{"formula": "Cd0.4375Mg0.5625S0.9375Se0.0625/CdS0.5Se0.5 on InP(110)", "xc": "ML-HSE06+SOC", "remark": "this method failed a lab check", "electron barrier from Cd0.4375Mg0.5625S0.9375Se0.0625 into CdS0.5Se0.5 [eV]": -0.61}